Learned estimates of DFT results for real and hypothetical materials

amorphous La56Hf22Nb16Bi6 oxide | ML-r2SCAN meta-GGA (remark: a learned potential made the glass) | static dielectric constant ε0 23.9
ML Sb2Te3 supported on Nb(110) | ML-r²SCAN+rVV10 | unrelaxed W_sep 3.68 J m-2
interface of BaTiO3 with LaSc0.5Al0.5O3, coherently strained to (001)-oriented NaTa0.5Sb0.5O3 | an ML model of a dielectric-dependent hybrid+SOC (remark: this method failed a lab check) | valence-band offset (first layer minus the second layer) 0.32 eV
Nb9Ni11Sn11 in C2, (100) facet | ML-r2SCAN meta-GGA | surface energy per unit area 1.83 J m-2
K2LiAlBi2 in Ibam, (110) facet, from the bulk band edges | ML-r²SCAN+rVV10 | IP 2.93 eV
Cs3Ac3La2ThS11 in P1, at T = 300 K | ML-r2SCAN meta-GGA | κ_lat without phonon-isotope scattering 1.26 W/m-K
GaCoIrCr in F-43m | ML-r2SCAN meta-GGA | estimated electronic band gap 0.00 eV
interface of GaSb0.3125As0.6875 with GaSb0.0625As0.9375, coherently strained to (110)-oriented Ge | ML-HSE06+SOC (remark: this method failed a lab check) | valence-band offset (first layer minus the second layer) 0.38 eV
GeAsSe(001)/CaTiO3(010) | ML-r²SCAN+rVV10 (remark: this method failed a lab check) | work of separation 0.47 J m-2
Al8VZn3Fe6W3 in Cmcm, (170) surface | ML-r2SCAN meta-GGA | surface energy per unit area 1.99 J m-2
CaPtAuAl5 in Imm2 | ML-r2SCAN meta-GGA | shear modulus μ 51 GPa
AuAl2 in Fddd, (001) facet | ML-r2SCAN meta-GGA | surface energy per unit area 1.32 J m-2